Formula, Space group, Method, Formation enthalpy [eV/atom]
CuAu4B3, Pmmm, ML-r²SCAN, 0.19
Sr2CaAl2O6, R-3m, ML-r²SCAN+U, -3.24
Ga3Hf2Th, P6/mmm, ML-r²SCAN, -0.55
MgSr5, P4/mmm, ML-r²SCAN, 0.01
Fe9Ca5, I-42m, ML-r²SCAN, 0.26
Pd27Ni4In3Se2, R-3, ML-r²SCAN, -0.18
Y3Mg2ScIn3, Pma2, ML-r²SCAN, -0.48
W2Sr6NTe, P21/c, ML-r²SCAN+rVV10, -0.42